Machine-learning estimates for known or invented materials.

ML-r²SCAN and r²SCAN+rVV10 run on Re2 S2 Se11 Ti3 in Cmmm, orthorhombic finished: ε∞ = 12.8
ML-r²SCAN and r²SCAN+rVV10 run on P3 S9 Sr1 Ti1 in P4_2/m, tetragonal finished: ε∞ = 5.38
ML-r²SCAN+U and HSE06 run on Fe1 Mg1 O8 P2 Sr1 in P-1, triclinic finished: ε∞ = 2.81
ML-r2SCAN run on MgBe2Se3 in Cc finished: electronic dielectric permittivity εel (r2SCAN meta-GGA) = 5.18
ML-r2SCAN run on Sn8Se7O in Cmm2 finished: electronic dielectric permittivity εel (r2SCAN meta-GGA) = 13.6
ML-r2SCAN run on Gd1 Na1 O2 in R-3m, rhombohedral finished: ε∞ = 3.51
ML-r2SCAN run on Al1 Dy3 O8 V1 in P4/nmm, tetragonal finished: ε∞ = 4.29
ML-r2SCAN run on P6 Ra3 Sn4 in C2, monoclinic finished: electronic dielectric permittivity εel (r2SCAN meta-GGA) = 9.5
ML-r²SCAN and HSE06 run on Mg3CuPd2F16 in P21/c finished: ε∞ = 2.54
ML-HSE06 run on In2 Se3 Te1 Zn1 in P1, triclinic finished: ε∞ = 7.01
ML-HSEsol run on Cd7 Hg1 Mg16 Se24 in I4/mmm, tetragonal finished: ε∞ = 6.60
ML-r2SCAN run on F14 Mg3 Sr4 in P-62m, hexagonal finished: ε∞ = 2.16
ML-r2SCAN run on S1 Se2 Ti1 in P2_1/m, monoclinic finished: electronic dielectric permittivity εel (r2SCAN meta-GGA) = 13.1
ML-HSE06 run on Ge1 Rh1 Se1 in P2_1, monoclinic finished: ε∞ = 19.4
ML-r2SCAN run on CaCd3O4 in Cmmm finished: ε∞ = 4.95
ML-r²SCANh run on Na2S4O6·2H2O in C2, monoclinic finished: ε∞ = 2.46
ML-HSE06 run on C10H10BCl2F4Mo in Pmmn, orthorhombic finished: ε∞ = 2.74
ML-HSE06 run on Ga2 Mg1 S4 in I422, tetragonal finished: ε∞ = 5.11
ML-r2SCAN run on Ga3 Ir7 Li3 Sb4 Sn3 Ti7 in R3, rhombohedral finished: electronic dielectric permittivity εel (r2SCAN meta-GGA) = 19.4
ML-r²SCAN+U and HSE06 run on BaMg2(PO4)2 in R-3 finished: ε∞ = 2.70
ML-r2SCAN run on NaCd4As2P in P4/mmm finished: electronic dielectric permittivity εel (r2SCAN meta-GGA) = 13.2
ML-HSE06 run on Hg6Ge2O7 in C2/m finished: ε∞ = 5.20
ML-HSE06 run on Ca2InAlO5 in P-1 finished: ε∞ = 3.33
ML-r2SCAN run on Ag1 Cu2 Na3 Pd3 S6 Zr3 in Cc, monoclinic finished: ε∞ = 11.9
ML-r²SCAN+U and HSE06 run on Ga1 Mn1 O5 Ru1 in Pbam, orthorhombic finished: ε∞ = 6.45
ML-HSE06 run on Cl8 Mo1 Ni1 Rb3 in P-31c, trigonal finished: ε∞ = 2.90
ML-HSE06 run on Ba2 Cr1 Nb1 O6 in I4/mmm, tetragonal finished: ε∞ = 4.96
ML-HSE06 run on CaCdHfS4 in P4122 finished: ε∞ = 5.51
ML-r2SCAN run on Hg1 O11 Ta4 in C2/c, monoclinic finished: ε∞ = 5.30
ML-r²SCAN and r²SCAN+rVV10 run on In1 O6 Sb1 Zr1 in P2_1/c, monoclinic finished: ε∞ = 4.27
ML-r2SCAN run on Zn2SiO4 in Fd-3m finished: electronic dielectric permittivity εel (r2SCAN meta-GGA) = 3.65
ML-r2SCAN run on Cs4 F10 Mg3 in Cmce, orthorhombic finished: ε∞ = 2.20